Machine-learning estimates for materials that may not exist (not calculations):

## Zr3TiBe4N8 (space group P213), (201) surface, from the bulk band edges
ML-r²SCAN results
E_vac − E_VBM: 4.89 eV

## Cu3As2O8 (space group P4/mbm, #127), (201) facet, from the bulk band edges
ML-r²SCAN results
E_vac − E_VBM: 6.85 eV

## Ga(SeO3)Cl (space group Pnma, #62), (101) facet, from the bulk band edges
ML-r²SCAN results
E_vac − E_VBM: 8.23 eV

## As2Te3 (space group R-3m, #166), (01-111) facet, from the bulk band edges
ML-HSE06 results
E_vac − E_VBM: 4.87 eV

## LiY6ZnPtI13 (space group P2/m, #10), (201) facet, from the bulk band edges
ML-r²SCAN+rVV10 results
E_vac − E_VBM: 4.41 eV

## BaAg2SiO4 (space group I222), (010) surface, from the bulk band edges
ML-HSE06 results
E_vac − E_VBM: 5.68 eV

## BaTeO4 (space group P21/c), (10-1) surface, from the bulk band edges
ML-r²SCAN results
E_vac − E_VBM: 6.10 eV

## Rb2Te (space group P-3m1, #164), (0001) facet, from the bulk band edges
ML-HSE06 results
E_vac − E_VBM: 3.21 eV

## CuFeS2 (space group I-42d, #122), (110) facet, from the bulk band edges
ML-HSE06 results
E_vac − E_VBM: 6.56 eV

## Ni2Sn3O8 (space group C2/m, #12), (001) facet, from the bulk band edges
ML-HSE06 results
E_vac − E_VBM: 7.52 eV

## Ag2Ti2Bi2S11 (space group Pnma, #62), (101) facet, from the bulk band edges
ML-r²SCAN+rVV10 results
E_vac − E_VBM: 5.11 eV

## Ca5Mg3Mn2Te10 (space group R3m, #160), (11-20) facet, from the bulk band edges
ML-HSE06 results
E_vac − E_VBM: 5.06 eV

## La5SbP3O17 (space group P2_1/c, #14), (100) facet, from the bulk band edges
ML-r²SCAN results
E_vac − E_VBM: 4.57 eV

## Sr2CaWO6 (space group C2/m, #12), (100) facet, from the bulk band edges
ML-r²SCAN results
E_vac − E_VBM: 6.16 eV

## MgSn2O5 (space group C2/c), (010) surface, from the bulk band edges
ML-r²SCAN results
E_vac − E_VBM: 7.40 eV

## CdMnGa4S8 (space group P-4, #81), (100) facet, from the bulk band edges
ML-HSE06 results
E_vac − E_VBM: 7.66 eV

## KIO3 (space group R3m, #160), (11-20) facet, from the bulk band edges
ML-r²SCAN results
E_vac − E_VBM: 6.26 eV

## Bi3(NbO6)(CO3) (space group P63), (11-20) surface, from the bulk band edges
ML-r²SCAN results
E_vac − E_VBM: 5.98 eV

## ScSb3O6 (space group P2_1, #4), (100) facet, from the bulk band edges
ML-HSE06 results
E_vac − E_VBM: 5.99 eV

## Li8Hf3TiO12 (space group P-1, #2), (111) facet, from the bulk band edges
ML-r²SCAN results
E_vac − E_VBM: 5.83 eV

## CdFe2O4 (space group Fd-3m, #227), (111) facet, from the bulk band edges
ML-HSE06 results
E_vac − E_VBM: 5.07 eV

## Rb3TeSe2 (space group P-62m), (21-30) surface, from the bulk band edges
ML-r²SCAN results
E_vac − E_VBM: 3.16 eV

## Ba3Ge4P6 (space group P2_1/m, #11), (110) facet, from the bulk band edges
ML-HSE06 results
E_vac − E_VBM: 3.47 eV

## K4V2O7 (space group P212121), (120) surface, from the bulk band edges
ML-HSE06 results
E_vac − E_VBM: 6.51 eV